At the ML-r²SCAN level, amorphous Sb38Sc31Zn26Ti5 oxynitride with 6% N (remark: a learned potential made the glass) shows a form. energy of -2.30 eV atom⁻¹.
At the ML-r²SCAN level, amorphous Al57Si22Sc21 oxide (remark: a learned potential made the glass) shows a form. energy of -3.20 eV atom⁻¹.
According to ML-r²SCAN+D3, non-crystalline Ge26Si5Sb10Se59 (at.%) (remark: a learned potential made the glass) has a form. energy of -0.20 eV atom⁻¹.
According to ML-r²SCAN, non-crystalline SiO2–Al2O3–TiO2 (69.2 mol% SiO2, 25.8 mol% Al2O3, 5 mol% TiO2) (remark: a learned potential made the glass) has a form. energy of -2.99 eV atom⁻¹.
At the ML-r²SCAN level, non-crystalline La2O3–SiO2–Y2O3 (31.7 mol% La2O3, 56.1 mol% SiO2, 12.2 mol% Y2O3) (remark: a learned potential made the glass) shows a form. energy of -3.47 eV atom⁻¹.
According to ML-r²SCAN+D3, non-crystalline As19Sb21Se60 (at.%) (remark: a learned potential made the glass) has a form. energy of -0.09 eV atom⁻¹.
At the ML-r²SCAN+D3 level, non-crystalline Se29S71 (at.%) (remark: a learned potential made the glass) shows a form. energy of 0.05 eV atom⁻¹.
According to ML-r²SCAN, non-crystalline Si0.74Sc0.26O1.22N0.43 (remark: a learned potential made the glass) has a form. energy of -2.55 eV atom⁻¹.